The numbers that follow are not calculations or measurements: all are machine-learned estimates of what the specified method would give. Some random noise has been added.

The impurity-modified work of separation for the Pb(001)/TiO2-ended cubic perovskite-type SrTiO3(001) interface with N at an areal density of 11.5 nm^-2 (remark: this method failed a lab check: a work of adhesion's change between two substrates), according to surrogate r2SCAN+rVV10, is 0.4 J/m2.
The surrogate r2SCAN prediction for the relaxed work of adhesion of an interface holding 0.40 ML of C between Sn(100) and rock salt-type TiN(001) (remark: not checked against measurements) is 0.6 J/m2.
For a defect pair in SiC (P63mc) with an interstitial Cr atom next to the Co-on-Si substitution, the surrogate HSE06 pair binding energy (energy of the isolated neutral defects minus that of the neutral pair) is about 4.2 eV.
We report the surrogate r2SCAN work of separation (relaxed, with the impurity staying on whichever surface gives the lower energy) for FeB-type TiB(210) covered first with 2.6e14 atoms/cm² of B and then with Ti(0001) (remark: not checked against measurements) as 4.7 J/m².
The surrogate HSE06 prediction for the stepwise interstitial binding energy of the defect in silicon made by adding interstitial Fe to a complex of one vacancy and two Ge on adjoining lattice sites (remark: all defects neutral) is about 3.84 eV.
Based on surrogate HSE06, the total binding energy for a vacancy with three Zn and one Bi on neighbouring lattice sites in Ge (Fd-3m) (remark: all defects neutral) is estimated at 5.0 eV.
